These calculated values have been blurred a little, so none is exact

Formula, Symmetry, Case, Method, Remark, Result
monoclinic ZrO2, -, Si on the Zr site paired with Y on the Zr site, approximate HSE06, the host may rearrange around Si_Zr–Y_Zr(+1), charge-conserving binding energy for Si_Zr(+1) + Y_Zr(0) → Si_Zr–Y_Zr(+1) 0.17 eV
diamond cubic Si, Fd-3m, first-neighbour pair formed by H at an interstitial site and the Pd-on-Si substitution, approximate HSE06, -, pair binding energy at total charge -1 1.65 eV
zinc-blende GaP, -, substitutional N on the P sublattice next to Zn replacing a Ga atom, approximate HSE06, -, binding energy (positive if they attract) (between neutral defects) 0.13 eV
polar orthorhombic HfO2, -, single O vacancy directly beside C substituting for O, approximate HSE06, -, binding energy (positive if they attract) (C_O(-2) + v_O(+2) → C_O–v_O(0)) 1.63 eV
rutile SnO2, -, complex of nitrogen in place of one oxygen atom and a tantalum atom occupying a tin site, approximate HSE06, -, binding energy of the 0 complex 0.58 eV
zinc-blende GaAs, F-43m, nearest-neighbor pair of substitutional N on the As sublattice and B in place of one Ga atom, approximate HSE06, -, "binding energy, neutral complex from neutral partners -0.71 eV"
wurtzite GaN, P63mc, F_i-F_i pair, approximate HSE06, the host may rearrange around F_i–F_i(+2); a lower state of F_i–F_i(+2) may be missing; F_i can rearrange into a lower defect, association energy for F_i(+1) + F_i(+1) → F_i–F_i(+2) 4.21 eV
α-Al2O3, -, H atom at an interstitial site beside Si substituting for Al, approximate HSE06, -, complex binding energy for total charge 0 0.32 eV
4H-SiC, -, nearest-neighbour pair of the Ga_Si substitutional defect and the B-on-C substitution, approximate HSE06, -, binding energy for all-neutral constituents 1.16 eV
bixbyite In2O3, -, vacancy left by a missing In atom with the Ga_In substitutional defect as its nearest neighbour, approximate HSE06, -, binding energy for Ga_In(0) + v_In(0) → Ga_In–v_In(0) -0.02 eV
wurtzite ZnO, P63mc, single Sn atom replacing Zn as a nearest neighbour of a single Cl atom replacing O, approximate HSE06, -, binding energy (positive if they attract) (between neutral defects) -0.84 eV
β-Ga2O3, -, Zn_Ga-H_i complex, approximate HSE06, -, binding energy evaluated at the host's own trapped hole's level -0.04 eV
wurtzite AlN, -, Be substituting for Al paired with a missing N atom, approximate HSE06, -, "energy lowering upon pairing, Be_Al(0) + v_N(+2) → Be_Al–v_N(+2) 2.5 eV"
rutile GeO2, -, complex of Ga on the Ge sublattice and a single Si atom replacing Ge at nearest-neighbour separation, approximate HSE06, -, "energy lowering upon pairing, Ga_Ge(0) + Si_Ge(0) + h⁺ → Ga_Ge–Si_Ge(+1) 0.15 eV"
"Hf0.5Zr0.5O2 in hafnia's polar orthorhombic form, with Hf and Zr in alternate (001) planes", -, substitutional C on the O sublattice next to substitutional La on the Zr sublattice, approximate HSE06, the host may rearrange around C_O–La_Zr(+3); the host may rearrange around C_O(+4), binding energy associated with C_O(+4) + La_Zr(-1) → C_O–La_Zr(+3) 0.82 eV